Properties predicted by machine learning.

At the ML-r2SCAN+rVV10 level, the orthorhombic GeSe(100)/tetragonal NaMgAs(001) interface shows a shortest nearest-neighbor distance across the interface of 2.8 Å.
At the ML-r2SCAN+rVV10 level, the cubic BaSe(100)/cubic FeNi₃(100) interface shows a shortest nearest-neighbor distance across the interface of 2.5 Å.
According to ML-r2SCAN+rVV10, the monoclinic LiTa₃O₈(110)/orthorhombic BaMgF₄(010) interface has a shortest nearest-neighbor distance across the interface of 2.0 Å.
According to ML-r2SCAN+rVV10, Fm-3m Rh(111) on Pm-3m ScPt(110) has a shortest nearest-neighbor distance across the interface of 2.5 Å.
At the ML-r2SCAN+rVV10 level, Fm-3m Pt(111) on R-3 CaPtF6(11-20) shows a shortest nearest-neighbor distance across the interface of 2.2 Å.
According to ML-r2SCAN+rVV10, P213 PdGa(111) on P-62m CaP(10-10) has a shortest nearest-neighbor distance across the interface of 2.3 Å.
At the ML-r2SCAN+rVV10 level, the cubic PrMg(100)/orthorhombic Bi₂MoO₆(100) interface shows a shortest nearest-neighbor distance across the interface of 2.2 Å.
At the ML-r2SCAN+rVV10 level, the orthorhombic Ca₂SiO₄(010)/trigonal BaMg₂As₂(0001) interface shows a shortest nearest-neighbor distance across the interface of 2.0 Å.
At the ML-r2SCAN+rVV10 level, the cubic Pd₁₃Te₃(100)/rhombohedral KLuS₂(0001) interface shows a shortest nearest-neighbor distance across the interface of 2.8 Å.
According to ML-r2SCAN+rVV10, Fd-3m Co3O4(110) on Fd-3m MgSc2S4(110) has a shortest nearest-neighbor distance across the interface of 2.0 Å.
According to ML-r2SCAN+rVV10, I4/mcm W2B(101) on C2/m CuAl(11-2) has a shortest nearest-neighbor distance across the interface of 2.2 Å.
According to ML-r2SCAN+rVV10, the cubic TiC(100)/cubic Cu(100) interface has a shortest nearest-neighbor distance across the interface of 2.0 Å.
At the ML-r2SCAN+rVV10 level, the cubic ZnS(110)/tetragonal SnF₄(001) interface shows a shortest nearest-neighbor distance across the interface of 2.2 Å.
At the ML-r2SCAN+rVV10 level, the hexagonal BeO(101̄0)/cubic Si(111) interface, lattice match 2 shows a shortest nearest-neighbor distance across the interface of 1.8 Å.
According to ML-r2SCAN+rVV10, the cubic Pd₃Sn(110)/cubic TmIn₃(110) interface has a shortest nearest-neighbor distance across the interface of 2.6 Å.
At the ML-r2SCAN+rVV10 level, the rhombohedral RbLaS₂(101̄4)/tetragonal ZrSiS(001) interface shows a shortest nearest-neighbor distance across the interface of 3.1 Å.